Estimates, from a fitted model

Columns: ML-estimated Debye temperature [K]; ML-estimated volume per atom [Å³]; ML-estimated energy of formation [eV/atom]; ML-estimated bulk modulus [gigapascals]; ML-estimated highest phonon frequency [cm⁻¹]
Mn$_{0.8}$Ti$_{0.2}$: 447 13.02 -0.19 130 318
GdNi$_{2.86}$Fe$_{0.14}$: 299 14.81 -0.32 120 275
Si$_{33}$H$_{20}$ (I$\bar{4}$): 409 17.01 0.04 27 1641
P0.95Cl0.05: 302 22.1 -0.07 21 591
YbCo: 200 18.90 -0.17 70 192
Ni$_{4}$P$_{6}$Pd$_{7}$: 263 12.93 -0.54 170 403
Y$_{0.85}$Sm$_{0.15}$: 213 33.1 -0.05 39 148
ErNiAs$_{2}$: 277 17.67 -0.91 100 248
Sc$_{3}$B$_{4}$Rh: 692 11.87 -0.92 170 718
NbIr$_{1.8}$Rh$_{0.2}$B$_{2}$: 291 11.42 -0.55 290 667
Cs$_{1.2}$Rb$_{0.8}$FeS$_{2}$: 168 31.0 -1.16 22 369
CePt$_{2}$B$_{2}$C: 351 13.18 -0.66 200 1152
CaTa$_{2}$F$_{12}$: 249 14.38 -3.54 27 748
Co3GeRh: 355 12.15 -0.19 200 284
Pr$_{0.98}$Bi$_{0.8019}$As$_{0.0081}$Te$_{1.21}$: 190 31.1 -1.29 59 148
MgHgTl$_{3}$ (Cmmm): 98.9 25.6 -0.06 37 145
V0.05Li0.95Sn6: 187 25.8 -0.12 45 218
AlGa4: 284 18.65 -0.05 62 287
YFePb: 237 21.9 -0.33 76 203
TmFe4As12: 413 16.57 -0.36 120 332
RePb$_{4}$: 119 27.0 0.15 51 130
TbCdCu$_{4}$: 278 15.68 -0.24 100 256
GdIn$_{2}$Au$_{2}$: 173 22.3 -0.60 90 172
Er$_{3}$Al$_{4}$Au$_{4}$: 244 19.32 -0.79 110 295